Estimated by a model fitted to DFT

* film of Ta(100) [Im-3m] on ScB2(11-20) [P6/mmm]: estimated r²SCAN+rVV10 work of separation 4.13 J/m2
* film of Ta2GaC(0001) [P63/mmc] on GaN(10-10) [P63mc]: estimated r²SCAN+rVV10 (remark: this method failed a lab check: work of separation) work of separation 3.91 J/m2
* film of TmAu(111) [Pm-3m] on LiGa(110) [Fd-3m]: estimated r²SCAN+rVV10 work of separation 1.89 J/m2
* film of Po(100) [Pm-3m] on HfW2(110) [Fd-3m]: estimated r²SCAN+rVV10 work of separation 2.83 J/m2